Estimated by a model fitted to DFT

Compound & Symmetry & Case & Method & Remark & Result \\
\hline
HfSiO₄ & I4₁/amd, #141 & B–P complex (B_{Hf}–P_{O}) & estimated HSE06 & shallow levels aren't counted & transition level above valence band (-2/-3) 6.85 eV \\
zinc-blende InP & F4̄3m, #216 & Sb–Zn complex (Sb_{In}–Zn_{In}) & ML-estimated HSE06 & shallow levels aren't counted & transition level above valence band (+1/0) 1.1 eV \\
α-Al₂O₃ & R3̄c, #167 & Sc–vacancy complex (Sc_{Al}–V_{Al}) & ML-predicted HSE06 & shallow levels aren't counted & transition level above valence band (+2/+1) 0.6 eV \\
B4 ZnO & - & S–O complex (S_{O}–Oᵢ) & surrogate HSE06 & shallow levels aren't counted & transition level above valence band (+4/+3) 0.28 eV \\